Estimated by a model fitted to DFT

Compound  Functional  Remark  Work of separation [J/m^2]
monoclinic Al₂Ge₂O₇(11-1) covered by trigonal AgScSe₂(10-12)  estimated r2SCAN+rVV10  -  0.66
bcc Na(100) covered by tetragonal YB₄(110)  estimated r2SCAN+rVV10  -  1.72
cubic HoTl(100) covered by hexagonal YB₂(10-11)  estimated r2SCAN+rVV10  -  2.59
tetragonal TaO₂(100) covered by cubic Ir(100)  estimated r2SCAN+rVV10  -  2.74
orthorhombic Sb₂S₃(101) covered by tetragonal FePt(001)  estimated r2SCAN+rVV10  this method failed a lab check: work of separation  2.82
pyrochlore La₂Zr₂O₇(110) covered by cubic Mg₂Ge(110)  estimated r2SCAN+rVV10  -  0.8
Al(111)/rutile-structured OsO₂(101) interface  estimated r2SCAN+rVV10  this method has passed no lab check, and failed one on pairs that react  3.26
rhombohedral LaCuO₂(01-12) covered by rutile IrO₂(110)  estimated r2SCAN+rVV10  this method failed a lab check: work of separation  2.19
Ba(110)/TiO₂(001) (brookite type) interface  estimated r2SCAN+rVV10  this method failed a lab check: a work of adhesion's change between two substrates  1.71
P6/mmm ThIr5(10-10) on P42/nmc HfO2(100)  estimated r2SCAN+rVV10  this method failed a lab check: work of separation  2.32
trigonal Tm₂O₂S(01-11) covered by monoclinic MoO₂(100)  estimated r2SCAN+rVV10  this method failed a lab check: work of separation  1.5
Pmmn Cu3Sn(100) on R-3m Pt2Te3(0001)  estimated r2SCAN+rVV10  -  0.71
cubic Lu₂O₃(110) covered by C15 YNi₂(110)  estimated r2SCAN+rVV10  this method failed a lab check: work of separation  2.07
P63/mmc Zn(0001) on F-43m Li2AgSb(110)  estimated r2SCAN+rVV10  this method failed a lab check: work of separation  0.97
orthorhombic CaTiO₃(010) covered by tetragonal WSi₂(110)  estimated r2SCAN+rVV10  this method failed a lab check: work of separation  1.49
Pm-3m MgPd(110) on P63/mmc NiSb(10-10)  estimated r2SCAN+rVV10  -  1.57
P21/m Pt6Si5(001) on I4/mmm TiH2(112)  estimated r2SCAN+rVV10  -  2.53
fcc Au(111) covered by cubic MgAu(100)  estimated r2SCAN+rVV10  -  2.61
orthorhombic InVO₄(010) covered by hexagonal Ni₃N(10-11)  estimated r2SCAN+rVV10  this method failed a lab check: work of separation  1.64
TiAl(101) on In2O3(01−12) (corundum structure)  estimated r2SCAN+rVV10  this method failed a lab check: a work of adhesion's change between two substrates  3.21
rutile IrO₂(101) covered by β-Ta₂N(0001)  estimated r2SCAN+rVV10  -  6.13
Tl(0001)/bismite-structured Bi₂O₃(010) interface  estimated r2SCAN+rVV10  this method failed a lab check: a work of adhesion's change between two substrates  0.48
Rh(001)/molybdenum disilicide-structured MoSi₂(101) interface  estimated r2SCAN+rVV10  this method has passed no lab check, and failed one on pairs that react  5.11
Pmn21 TaIrTe4(001) on Fm-3m LaH2(110)  estimated r2SCAN+rVV10  -  0.92